# Machine-learning estimates

ML-r²SCAN run on Al1 As2 Cl1 P4 (space group Cm, No. 8) finished: ΔHf = -0.34 eV atom⁻¹